## FrNa2I3 in P-4m2
ML-r²SCAN+rVV10 results
distance to the next valence band: 0.001 eV

## Th3H10HgI3N in P2_1/c, No. 14
ML-r²SCAN+rVV10 results
distance to the next valence band: 0.044 eV

## Sr2Ca3U3Pb4O18 in Cc, No. 9
ML-DFT (r2SCAN) results
distance to the next valence band: 0.045 eV

## C10H12I8N2Te in C2/c, No. 15
ML-r²SCAN+rVV10 results
distance to the next valence band: 0.013 eV

## SrGa2TiN4 in P3121
ML-DFT (r2SCAN) results
distance to the next valence band: 0.017 eV

## Ba2BiV3O11 in P21/c
ML-DFT (r2SCAN) results
distance to the next valence band: 0.000 eV

## FrBa3SrYF12 in C2/m
ML-DFT (r2SCAN) results
distance to the next valence band: 0.002 eV

## Na2ZnO2 in I4/mmm, No. 139
ML-DFT (r2SCAN) results
distance to the next valence band: 0.008 eV

## Cs2SnSe3O12 in R-3m, No. 166
ML-DFT (r2SCAN) results
distance to the next valence band: 0.004 eV

## La24H30Ho2O18P6 in P-1
ML-r²SCAN+rVV10 results
distance to the next valence band: 0.167 eV

## YGaF6 in Fm-3m, No. 225
ML-DFT (r2SCAN) results
distance to the next valence band: 0.000 eV

## Sr6Pd5S15 in C2, No. 5
ML-DFT (r2SCAN) results
distance to the next valence band: 0.008 eV

## Na2Ca2LuScF12 in P42nm
ML-DFT (r2SCAN) results
distance to the next valence band: 0.000 eV

## C4HF3P2O in P2_1/c, No. 14
ML-r²SCAN+rVV10 results
distance to the next valence band: 0.000 eV

## KGeWO5 in C2/c, No. 15
ML-DFT (r2SCAN) results
distance to the next valence band: 0.053 eV

## Li2SrPa2O7 in I4/mmm, No. 139
ML-DFT (r2SCAN) results
distance to the next valence band: 0.041 eV

## Hg2Pb4Cl3O4F in P3m1, No. 156
ML-r²SCAN+rVV10 results
distance to the next valence band: 0.072 eV

## Mg3HgS4 in P-4m2, No. 115
ML-DFT (r2SCAN) results
distance to the next valence band: 0.001 eV

## K2SnTe3O12 in R-3m, No. 166
ML-DFT (r2SCAN) results
distance to the next valence band: 0.006 eV

## BaAu2F12 in P-4m2
ML-r²SCAN+rVV10 results
distance to the next valence band: 0.002 eV

## MgGe4O9 in C2, No. 5
ML-DFT (r2SCAN) results
distance to the next valence band: 0.021 eV

## Tl2CdGa3AgTe3Se4 in P2_1/c, No. 14
ML-r²SCAN+rVV10 results
distance to the next valence band: 0.020 eV

## C10H8F3NO in P-1, No. 2
ML-r²SCAN+rVV10 results
distance to the next valence band: 0.040 eV

## Tl2CeRb2S4 in C2/m, No. 12
ML-r²SCAN+rVV10 results
distance to the next valence band: 0.361 eV